Surrogate-model predictions

| formula | symmetry | system | method | remark | result |
|---|---|---|---|---|---|
| o-HfO2 | Pca2_1 | nearest-neighbor Na_Hf–F_i pair | ML-predicted HSE06 | shallow levels aren't counted | transition level above valence band (-2/-4) 2.22 eV |
| 4H-SiC | - | nearest-neighbor Pt_C–Sc_Si pair | ML-HSE06 | shallow levels aren't counted | transition level above valence band (+2/+1) 0.61 eV |
| HfZrO4 | Pc | nearest-neighbor W_Hf–C_i pair, an ordered alloy | estimated HSE06 | shallow levels aren't counted | transition level above valence band (+2/+1) 3.06 eV |
| low quartz (SiO2) | - | nearest-neighbor P_Si–Fe_i pair | ML-estimated HSE06 | shallow levels aren't counted | transition level above valence band (+2/+1) 2.73 eV |
| wurtzite AlN | P6_3mc | nearest-neighbor La_Al–V_N pair | ML-HSE06 | shallow levels aren't counted | transition level above valence band (0/-1) 4.46 eV |
| sinoite (Si2N2O) | - | nearest-neighbor Mo_Si–O_N pair | surrogate HSE06 | shallow levels aren't counted | transition level above valence band (+2/+1) 1.09 eV |
| wurtzite ZnO | - | nearest-neighbor Al_Zn–Mn_i pair | ML-HSE06 | shallow levels aren't counted | transition level above valence band (+2/+1) 1.53 eV |
| rutile SnO2 | P42/mnm | As on O's site next to Ca on Sn's site | ML-estimated HSE06 | shallow levels aren't counted | transition level above valence band (+4/+3) 0.7 eV |
| alpha-Al2O3 | - | nearest-neighbor K_Al–V_Al pair | estimated HSE06 | shallow levels aren't counted | transition level above valence band (-2/-3) 2.57 eV |
| 2H-WS2 | - | nearest-neighbor W_S–Zr_W pair | ML-estimated HSE06 | shallow levels aren't counted | transition level above valence band (0/-1) 0.25 eV |
| wurtzite BeO | P6_3mc | nearest-neighbor Fe_Be–Ti_Be pair | ML-estimated HSE06 | shallow levels aren't counted | transition level above valence band (-2/-4) 9.37 eV |
| monoclinic ZrO2 | P21/c | As on Zr's site next to Cl on O's site | surrogate HSE06 | shallow levels aren't counted | transition level above valence band (+2/0) 3.07 eV |
| MgO | Fm-3m | Re on Mg's site next to Ti on Mg's site | estimated HSE06 | shallow levels aren't counted | transition level above valence band (+2/+1) 4.19 eV |
| rhombohedral LaAlO3 | R-3c | Hf on Al's site next to Ni on La's site | ML-estimated HSE06 | shallow levels aren't counted | transition level above valence band (-1/-2) 4.61 eV |
| quartz-type GeO2 | - | nearest-neighbor Hf_Ge–Zn_Ge pair | ML-HSE06 | shallow levels aren't counted | transition level above valence band (+1/0) 0.66 eV |
| zinc-blende SiGe | F-43m | nearest-neighbor Co_i–O_i pair, an ordered alloy | ML-HSE06 | shallow levels aren't counted | transition level above valence band (+1/0) 1.03 eV |
| zircon-type HfSiO4 | - | nearest-neighbor Sn_Hf–V_Si pair | estimated HSE06 | shallow levels aren't counted | transition level above valence band (-4/-6) 6.28 eV |
| cubic In2O3 | - | nearest-neighbor C_In–Hf_In pair | ML-estimated HSE06 | shallow levels aren't counted | transition level above valence band (+2/+1) 2.59 eV |
| α-GaN | - | nearest-neighbor Cr_i–F_i pair | ML-HSE06 | shallow levels aren't counted | transition level above valence band (+1/0) 2.17 eV |
| beta-Ga2O3 | C2/m | nearest-neighbor Mg_Ga–Te_O pair | ML-predicted HSE06 | shallow levels aren't counted | transition level above valence band (+1/-1) 2.16 eV |
| diamond-cubic Ge | Fd-3m | interstitial Fe next to interstitial Li | surrogate HSE06 | shallow levels aren't counted | transition level above valence band (+2/+1) 0.18 eV |
| zinc-blende GaP | F-43m | S on P's site next to interstitial Ni | surrogate HSE06 | shallow levels aren't counted | transition level above valence band (+2/+1) 0 eV |